crystal  space group  case  theory  remark  result
AlIr on top of a-HfO$_{2}$  -  -  ML-r2SCAN  a learned potential made the glass; this method failed a lab check  effective work function of the metal on the dielectric 3.96 eV
SnPtSe  Pca2$_{1}$  N$_{Se}$, growth conditions most conducive to defect formation  ML-r2SCAN with HSE06 band edges  further charges may be stable  defect formation energy with E$_{F}$ halfway between the VBM and CBM 4.27 eV
Pt$_{2}$Zn$_{2}$K$_{15}$Cs$_{6}$O$_{12}$F$_{9}$  I4/mmm  -  ML-r2SCAN+rVV10  -  hole effective mass m$_{h}$* 7.3 m_0
MgP$_{2}$  Pna2$_{1}$  S$_{P}$  an ML model of the study of a defect (r2SCAN, against HSE06's band edges)  further charges may be stable  defect formation energy for a midgap Fermi level, minimized over the allowed atomic chemical potentials 2.04 eV
Sn$_{15}$NiAl$_{9}$Sr$_{15}$  Immm  -  ML-r2SCAN  -  resistivity ρ at 300 K 109 μΩ-cm
Y$_{12}$Hf$_{6}$Ni$_{9}$Sb$_{2}$Ru$_{4}$  P$\bar{1}$  (12$\bar{2}$)-oriented surface  ML-RPBE  -  RPBE adsorption energy of N -1.87 eV
Rb$_{2}$SeO$_{3}$  C2/m  (010)-oriented surface  ML-r2SCAN  -  E$_{surf}$ 0.23 J/m2
KLiPO$_{3}$F·H$_{2}$O  P2$_{1}$/c  -  ML-r2SCAN  -  hole effective mass m$_{h}$* 23.6 m_0
Pd$_{12}$Cu$_{10}$Zn$_{22}$Zr$_{9}$  C2/m  -  ML-r2SCAN  -  formation energy -0.42 eV per atom
hafnium disulfide  P$\bar{3}$m1  Hf$_{i}$  ML-HSE06  further charges may be stable  ε(+/0) − E$_{v}$ 1.83 eV
a-Ga–Ge–Sb–Se (81 at.% Ga, 9 at.% Ge, 5 at.% Sb and 5 at.% Se)  -  -  ML-r2SCAN+rVV10  a learned potential made the glass  energy of formation 0.08 eV per atom
BiGaO3/KNbO3 on SrTiO3(001)  -  -  an ML model of a dielectric-dependent hybrid with spin–orbit coupling  this method failed a lab check  valence band offset E$_{v}$(BiGaO$_{3}$) − E$_{v}$(KNbO$_{3}$) 0.84 eV
PdMnSc$_{2}$O$_{6}$  P2$_{1}$/c  -  ML-HSE06  -  predicted energy band gap 2.08 eV
LaIr$_{5}$/ZnTe(110) interface  -  -  ML-r2SCAN with HSE06 band edges  this method failed a lab check  electron injection barrier 0.88 eV
PdGdSbO$_{6}$  P2$_{1}$  temperature: 300  ML-r2SCAN  -  directionally averaged lattice thermal conductivity κ$_{l}$ at 300 K for a monoisotopic composition (Peierls–Boltzmann equation, r2SCAN) 9.1 W/(m K)
Ti$_{3}$Te$_{8}$As$_{4}$Rh$_{3}$  C2/m  -  ML-r2SCAN+rVV10  -  bulk modulus K 70 GPa
BaLaNiS3  Cmcm  (130) surface, from the bulk band edges  ML-r2SCAN  -  IP 3.51 eV
ruthenium  P6$_{3}$/mmc  dilute solid solution of gallium  ML-r2SCAN  -  solution energy relative to the elemental solute -0.06 eV
amorphous Ti36Ge33La24Sc7 oxide  -  -  ML-r2SCAN+rVV10  a learned potential made the glass  density 4.73 g cm⁻³
bcc W(110)/trigonal CaMg$_{2}$As$_{2}$(0001) interface  -  -  ML-r2SCAN+rVV10  this method failed a lab check  work of interfacial separation 1.79 J/m2
a-B–C–N (39 at.% B, 25 at.% C and 36 at.% N, ρ = 3.137 g/cm³)  -  -  ML-r2SCAN  a learned potential made the glass  static dielectric constant ε$_{0}$ 9.2
V20CrB6Mo3P2  F-43m  -  ML-r2SCAN  -  intraband plasma frequency 2.17 eV
Hg5SeS4  P3m1  (11-20) surface  ML-r2SCAN  -  work function Φ 5.27 eV
a-Ga–Ge–S (24 at.% Ga, 14 at.% Ge and 62 at.% S)  -  -  ML-HSE06  a learned potential made the glass  predicted bandgap without tail states 2.96 eV